Properties predicted by machine learning for real and hypothetical materials:

When the amorphous Hf0.8B0.2O1.5/silicon insulator-semiconductor interface is calculated with ML-r2SCAN with hybrid band edges (remark: a learned potential made the glass; this method failed a lab check), the conduction-band offset ΔE_c (Hf0.8B0.2O1.5 relative to Si) is 1.7 eV.

We ran ML-r2SCAN+rVV10 with HSE06 band edges on Fm-3m Rb2TeCl6(100) on F-43m InP(110) and found that its valence band offset of Rb2TeCl6 with respect to InP is -1.7 eV.

When amorphous Al78Si22 oxynitride with 16% N is calculated with ML-r2SCAN with HSE06's shift (remark: a learned potential made the glass; this method failed a lab check), the estimated E_g (Tauc) is 5.3 eV.

When Tb on GaAs(110) is calculated with ML-r2SCAN, the interfacial energy is -3.4 J m⁻².

When sodium copper zinc telluride (NaCuZnTe2) (#156) (at T = 300 K) is calculated with ML-r2SCAN+rVV10, the lattice thermal conductivity κ_pure of isotopically pure material is 1.2 W/(m K).

We ran ML-HSE06 + SOC on the junction between In0.75Al0.25P and In0.6875Al0.3125As0.5P0.5 on GaAs(001) (remark: this method failed a lab check) and found that its valence band offset of In0.75Al0.25P with respect to In0.6875Al0.3125As0.5P0.5 is -0.3 eV.

We ran ML-r2SCAN+rVV10 on I4/m XeIF7(001) on Fm-3m TaN(100), fit 2 (remark: this method failed a lab check) and found that its work of separation per unit area is 3.8 J m⁻².

When strontium magnesium tungsten oxide (Sr4MgWO8) (#166) is calculated with ML-r2SCAN, the static relative permittivity is 20.

We ran an ML model of a dielectric-dependent hybrid + SOC on the junction between La0.5Bi0.5InO3 and Ba0.5Ca0.5HfO3 on PbZr0.75Ti0.25O3(001) (remark: this method failed a lab check) and found that its conduction band offset of Ba0.5Ca0.5HfO3 with respect to La0.5Bi0.5InO3 is 0.9 eV.

When the point defect Mg_In in copper indium gallium selenide (Cu3In2GaSe6) (#5) is calculated with ML-r2SCAN with HSE06 band edges (remark: further charges may be stable), the acceptor level (−/0) above E_v is 0.0 eV.

We ran ML-r2SCAN+rVV10 on Ge3K2NiSe11 (#1) and found that its formation enthalpy is -0.5 eV per atom.

When Al6As2Cs9Sn9Te3 (#2) is calculated with ML-HSE06, the estimated bandgap energy is 1.0 eV.

We ran ML-r2SCAN on calcium pyrotantalate (#12) and found that its shear elastic modulus is 33 GPa.

We ran ML-r2SCAN on an isolated Si impurity in copper (#225) and found that its ΔH_sol (elemental solute reference) is -0.2 eV.

We ran ML-r2SCAN+rVV10 on the (102) surface of HNa5(C2O4)3 (P-1) and found that its ionization potential (IP) is 5.9 eV.

When N2SeZr2 (#2) is calculated with ML-HSE06, the electronic dielectric constant is 8.

When ClF4KRb2SeZr (#99) is calculated with ML-r2SCAN, the electronic dielectric constant is 2.5.

We ran ML-r2SCAN with HSE06 band edges on the point defect N_Se in Au5Cu4In5Se20Zn6 (#121) (remark: further charges may be stable) and found that its acceptor level (−/0) above E_v is 0.0 eV.

When amorphous Si49Ga42Zn9 oxynitride with 21% N is calculated with an ML model of a learned potential, the ρ_mass is 3.3 g cm⁻³.

We ran ML-r2SCAN on the (011) facet of Gd3Al11 intermetallic (#71) and found that its work function Φ is 4.0 eV.

We ran ML-r2SCAN+rVV10 on CaZn2 intermetallic (#74) and found that its formation enthalpy is -0.3 eV per atom.

When Ge11H20C11Br4N8 (#15) is calculated with ML-r2SCAN+rVV10, the average electron effective mass is 1.3 m_0.

We ran ML-r2SCAN+rVV10 on Ca12Cl8CoCuH8O4 (#15) and found that its average electron effective mass is 5 m_0.

When the titanium (0001)–α-In2Se3 monolayer (tetrahedral indium down) interface is calculated with ML-r2SCAN+rVV10, the W_ad (unrelaxed) is 6.1 J m⁻².

When an isolated Rh impurity in body-centered cubic molybdenum is calculated with ML-r2SCAN, the ΔH_sol (elemental solute reference) is 0.6 eV.

We ran ML-r2SCAN+U on Nb4Np2O27Sr9Ta2U (#164) (remark: without LO-TO splitting) and found that its highest phonon wavenumber at q = 0 (without LO–TO splitting) is 810 cm-1.

When F2O9Rb2Se3Sm2 (#8) is calculated with ML-r2SCAN (remark: without LO-TO splitting), the highest phonon wavenumber at q = 0 (without LO–TO splitting) is 861 cm-1.

When the (110) facet of lanthanum tantalum oxide (La2TaO) (#63) is calculated with ML-r2SCAN, the work function Φ is 2.5 eV.

When amorphous Tm0.7Sm0.3O1.29N0.14 on GaN is calculated with ML-r2SCAN with hybrid band edges (remark: a learned potential made the glass; this method failed a lab check; 4f levels left out), the conduction-band offset ΔE_c (Tm0.7Sm0.3O1.29N0.14 relative to GaN) is 1.3 eV.

When the point defect C_P in P2S6SnTl2 (#164) is calculated with ML-r2SCAN+rVV10 with HSE06 band edges (remark: further charges may be stable), the acceptor level (−/0) above E_v is 0.5 eV.

When thallium (0001) in contact with barium oxide (110) is calculated with ML-r2SCAN+rVV10 with HSE06 band edges, the Φ_Bn is 0.7 eV.

We ran ML-r2SCAN with HSE06 band edges on a LaPt5/β-Ga2O3 (100) stack (remark: this method failed a lab check) and found that its Φ_Bn is 0.5 eV.